Surrogate-model predictions

| Formula | Theory | Remark | Result |
|---|---|---|---|
| R3̄m PdCoO₂(0001) on top of P6̄2m CaAgAs(101̄0) | ML-predicted r2SCAN+rVV10 | this method failed a lab check: work of separation | ideal work of separation (W_sep) 3.25 J/m2 |
| P6₃/mmc C(0001) on top of Pm3̄m TbZn(100) | ML-predicted r2SCAN+rVV10 | - | ideal work of separation (W_sep) 1.49 J/m2 |
| Pm3̄m Ba₃SnO(110) on top of P6₃/mmc Zn(101̄0) | ML-predicted r2SCAN+rVV10 | - | ideal work of separation (W_sep) 1.03 J/m2 |
| Cmcm Hf₃AlN(021) on top of C2/c MgGeO₃(110) | ML-predicted r2SCAN+rVV10 | this method failed a lab check: work of separation | ideal work of separation (W_sep) 1.94 J/m2 |
| Pnnm NiSb₂(010) on top of Fd3̄m ZrW₂(110) | ML-predicted r2SCAN+rVV10 | - | ideal work of separation (W_sep) 3.65 J/m2 |
| R3̄m PdCoO₂(0001) on top of R3̄m KTbS₂(0001) | ML-predicted r2SCAN+rVV10 | this method failed a lab check: work of separation | ideal work of separation (W_sep) 0.9 J/m2 |
| I4̄2m Cu₂ZnSiTe₄(001) on top of Pna2₁ BiInO₃(110) | ML-predicted r2SCAN+rVV10 | - | ideal work of separation (W_sep) 0.67 J/m2 |
| Pnma BaCl2(100) on Fm-3m LiI(100) | ML-predicted r2SCAN+rVV10 | - | ideal work of separation (W_sep) 0.33 J/m2 |
| Cmc2₁ Bi₂GeO₅(100) on top of Fm3̄m MnSe(100) | ML-predicted r2SCAN+rVV10 | - | ideal work of separation (W_sep) 1.21 J/m2 |
| Ibam V₆Si₅(010) on top of Fm3̄m Co(100) | ML-predicted r2SCAN+rVV10 | - | ideal work of separation (W_sep) 4.95 J/m2 |
| Fm3̄m CoSi₂(110) on top of Immm Na₂PtO₂(011) | ML-predicted r2SCAN+rVV10 | this method failed a lab check: work of separation | ideal work of separation (W_sep) 0.8 J/m2 |
| Ima2 Ca2Al2O5(010) on Fm-3m HfO2(110) | ML-predicted r2SCAN+rVV10 | - | ideal work of separation (W_sep) 2.18 J/m2 |
| P63/mmc Be(0001) on R-3m Ca2AsI(0001) | ML-predicted r2SCAN+rVV10 | this method failed a lab check: work of separation | ideal work of separation (W_sep) 0.23 J/m2 |
| Pm3̄m YbIn(111) on top of R3̄m As(0001) | ML-predicted r2SCAN+rVV10 | - | ideal work of separation (W_sep) 1.08 J/m2 |
| Cmcm NiB(010) on top of Pm3̄m PrCd(110) | ML-predicted r2SCAN+rVV10 | - | ideal work of separation (W_sep) 2.59 J/m2 |
| Pb(001) on Pd-ended PdCoO2(0001) (delafossite structure) | ML-predicted r2SCAN+rVV10 | this method has passed no lab check, and failed one on pairs that react | separation work 3.11 J/m2 |